Surrogate-model predictions

[ML-estimated r2SCAN+rVV10] P-3m1 BaMg₂Sb₂ (0001) grown on P-3m1 HfS₂ (0001): separation work = 0.4 J/m^2
[ML-estimated r2SCAN+rVV10] P6₃/mmc Sr (10-11) grown on P-3m1 CaMg₂As₂ (10-11) (remark: this method failed a lab check: work of separation): separation work = 1.1 J/m^2
[ML-estimated r2SCAN+rVV10] R-3m Bi (01-12) grown on Pnma SrCO₃ (101) (remark: this method failed a lab check: work of separation): separation work = 0.2 J/m^2
[ML-estimated r2SCAN+rVV10] TiAl(101) on TaN-ended TaN(10−11) (tungsten carbide structure) (remark: this method has passed no lab check, and failed one on pairs that react): ideal work of separation (W_sep) = 3.8 J/m^2
[ML-estimated r2SCAN+rVV10] P6/mmm YCu₅ (0001) grown on Pnma Ru₄Si₃ (010): separation work = 3.6 J/m^2
[ML-estimated r2SCAN+rVV10] Pnma Pt₂Ge₃ (201) grown on Pnma MoGe₂ (101): separation work = 2.6 J/m^2
[ML-estimated r2SCAN+rVV10] P-1 Ca₂V₂O₇ (100) grown on P2/c ScTaO₄ (010): separation work = 1.3 J/m^2
[ML-estimated r2SCAN+rVV10] Fd-3m ZnAl₂O₄ (110) grown on R32 Ga₇Te₁₀ (01-12): separation work = 0.9 J/m^2
[ML-estimated r2SCAN+rVV10] I4/m Ti5Te4(100) on P6/mmm HfB2(11-20): separation work = 1.2 J/m^2
[ML-estimated r2SCAN+rVV10] Cmcm ZrSi₂ (010) grown on Pm-3m KMgH₃ (100) (remark: this method failed a lab check: work of separation): separation work = 0.7 J/m^2
[ML-estimated r2SCAN+rVV10] P-6m2 TaN(11-20) on P63/mmc Cd(0001): separation work = 1.9 J/m^2
[ML-estimated r2SCAN+rVV10] Pm-3m TbMg (110) grown on R-3m SmSI (0001) (remark: this method failed a lab check: work of separation): separation work = 0.7 J/m^2